ML-r²SCAN+rVV10 gives tetragonal NaCu$_{2}$PO$_{4}$ [I$\bar{4}$2m] a predicted band gap of 0.91 eV.
ML-r2SCAN predicts that triclinic VGa$_{4}$IrPtRh$_{4}$ [P1] has a predicted band gap of 0.00 eV.